Formula  Space group  Functional  Imaginary dielectric function ε$_2$ (interband only) at 3 eV
In$_2$Mg$_8$Al  P4/mmm  ML-r2SCAN  6.26
SrSi$_2$Au$_3$  P6/mmm  ML-r2SCAN  10.5
Ta$_3$NbTe$_5$N  P6$_3$mc  ML-r2SCAN+rVV10  12.9
LaZnGa$_3$SnPd$_8$  Pm  ML-r2SCAN  10.2
Mg$_5$Pd$_3$  I4/mcm  ML-r2SCAN  7.8
CrSrRhIr  Pmm2  ML-r2SCAN  14.1
Hf$_4$Al$_5$Ga$_6$Pt  Cmmm  ML-r2SCAN  19.4
Au$_5$GaSn  P4/mmm  ML-r2SCAN  7.24